## ZrN2S2 (space group #12), C_N defect
ML-DD-RSH-CAM results
remark: further charges may be stable
E(-/0) - E_VBM: 2.14 eV

## scandium nitride (ScN) (space group #225), Zn_Sc defect
ML-r2SCAN with HSE06 band edges results
remark: further charges may be stable
E(-/0) - E_VBM: 0.00 eV

## In2BaO4 (space group #14), P_O defect
ML-HSE06 results
remark: further charges may be stable
E(-/0) - E_VBM: 2.18 eV

## As2Te3 (space group C2/m), Si on As's site
ML-HSE06 results
remark: further charges may be stable
E(-/0) - E_VBM: 0.50 eV

## YBSb2Te6 (space group #5), Sb_Te defect
ML-r2SCAN+rVV10 with HSE06 band edges results
remark: further charges may be stable
E(-/0) - E_VBM: 0.04 eV

## C18H32CuBr6O8 (space group #5), F_O defect
ML-r2SCAN+rVV10 with HSE06 band edges results
remark: further charges may be stable
E(-/0) - E_VBM: 2.90 eV

## Sr4N2HI (space group #166), Va_I defect
ML-HSE06 results
remark: further charges may be stable
E(-/0) - E_VBM: 2.60 eV

## ruthenium tetraphosphide (RuP4) (space group #2), C_P defect
ML-DD-RSH-CAM results
remark: further charges may be stable
E(-/0) - E_VBM: 0.46 eV

## Al4InSb5 (space group #44), Mg_Al defect
ML-HSE06 results
remark: further charges may be stable
E(-/0) - E_VBM: 0.03 eV

## TlKBr3 (space group #147), S_Br defect
ML-r2SCAN+rVV10 with HSE06 band edges results
remark: further charges may be stable
E(-/0) - E_VBM: 1.38 eV

## calcium acid pyrophosphate (CaH2P2O7) (space group #15), O_i defect
ML-r2SCAN with HSE06 band edges results
remark: further charges may be stable
E(-/0) - E_VBM: 3.01 eV

## olivine-type Mg2SiSe4, Li_Mg defect
ML-r2SCAN with HSE06 band edges results
remark: further charges may be stable
E(-/0) - E_VBM: 0.49 eV

## ZnCu2SiSe3S (space group #15), Va_Zn defect
ML-r2SCAN with HSE06 band edges results
remark: further charges may be stable
E(-/0) - E_VBM: 0.05 eV

## Cd2GeSiN4 (space group #82), O_N defect
ML-HSE06 results
remark: further charges may be stable
E(-/0) - E_VBM: 2.98 eV

## potassium metagermanate (K2GeO3) (space group #2), C_O defect
ML-r2SCAN+rVV10 with HSE06 band edges results
remark: further charges may be stable
E(-/0) - E_VBM: 3.55 eV

## In4As3P (space group #215), N_P defect
ML-HSE06 results
remark: further charges may be stable
E(-/0) - E_VBM: 1.11 eV

## GaOF (space group #14), Mg_Ga defect
ML-r2SCAN with HSE06 band edges results
remark: further charges may be stable
E(-/0) - E_VBM: 1.76 eV

## ZnAu2SiS4 (space group #121), Si_Zn defect
ML-HSE06 results
remark: further charges may be stable
E(-/0) - E_VBM: 1.49 eV

## HfSr6O8 (space group #225), O_i defect
ML-r2SCAN with HSE06 band edges results
remark: further charges may be stable
E(-/0) - E_VBM: 3.07 eV

## MgCa2AsP (space group #36), La_Ca defect
ML-r2SCAN+rVV10 with HSE06 band edges results
remark: further charges may be stable
E(-/0) - E_VBM: 2.00 eV

## Cd4Te3Se (space group #215), Cl_Se defect
ML-HSE06 results
remark: further charges may be stable
E(-/0) - E_VBM: 1.62 eV

## YCdF5 (space group #15), Va_F defect
ML-r2SCAN with HSE06 band edges results
remark: further charges may be stable
E(-/0) - E_VBM: 6.08 eV

## SrY2Si2O7F2 (space group P-1), La on Sr's site
ML-HSE06 results
remark: further charges may be stable
E(-/0) - E_VBM: 6.28 eV

## ScCu2YS4 (space group #10), Sc_i defect
ML-r2SCAN+rVV10 with HSE06 band edges results
remark: further charges may be stable
E(-/0) - E_VBM: 2.09 eV

## molybdenum sulfide selenide (MoSeS) (space group #187), Se_Mo defect
ML-HSE06 results
remark: further charges may be stable
E(-/0) - E_VBM: 0.83 eV

## NaSbO3NH3 (space group #173), Va_Na defect
ML-r2SCAN with HSE06 band edges results
remark: further charges may be stable
E(-/0) - E_VBM: 1.59 eV

## BaO (space group P63/mmc), N on O's site
ML-DD-RSH-CAM results
remark: further charges may be stable
E(-/0) - E_VBM: 3.22 eV

## Ga2SrAs2 (space group #10), C_As defect
ML-HSE06 results
remark: further charges may be stable
E(-/0) - E_VBM: 0.01 eV

## Ag2Mo2O7 (space group P-1), W on Mo's site
ML-DD-RSH-CAM results
remark: further charges may be stable
E(-/0) - E_VBM: 3.07 eV

## LaSrAsSe (space group #160), As_Se defect
ML-r2SCAN+rVV10 with HSE06 band edges results
remark: further charges may be stable
E(-/0) - E_VBM: 0.03 eV

## InBiBa2S5 (space group #36), F_S defect
ML-HSE06 results
remark: further charges may be stable
E(-/0) - E_VBM: 2.01 eV

## TaCaO4 (space group #2), Ca_Ta defect
ML-r2SCAN with HSE06 band edges results
remark: further charges may be stable
E(-/0) - E_VBM: 1.46 eV